Output of a DFT surrogate

HoMgSn (P3̄), magnesium vacancy diffusion, path: the easiest by ML-r2SCAN on a learned potential's paths -> migration barrier 0.78 eV
AcCrUO₆ (P3̄1c), uranium vacancy diffusion, ion charge: 3, path: the easiest by ML-r2SCAN on a learned potential's paths -> migration barrier 2.98 eV
CsGaP (C2/m), cesium vacancy diffusion, path: the easiest by ML-r2SCAN on a learned potential's paths -> migration barrier 0.43 eV
Hf2CdB3 (P-3m1), Hf migration by the interstitial mechanism, path: the easiest by ML-r2SCAN on a learned potential's paths -> migration barrier 1.29 eV
CdAu₂SnS₄ (P2/c), gold diffusing interstitially, ion charge: 2, path: the easiest by ML-r2SCAN+rVV10 on a learned potential's paths -> migration barrier 0.39 eV
NaBa3NbS6 (R-3c), Nb migration by the interstitial mechanism, charge: 1, path: the easiest by ML-HSE06 on a learned potential's paths -> migration barrier 1.17 eV
CuMg₃₀FeO₃₂ (P4/mmm), iron vacancy diffusion, ion charge: 2, path: the easiest by ML-r2SCAN on a learned potential's paths -> migration barrier 1.99 eV
La6Ta4MoC2 (R3m), La migration by the interstitial mechanism, path: the easiest by ML-r2SCAN on a learned potential's paths -> migration barrier 0.45 eV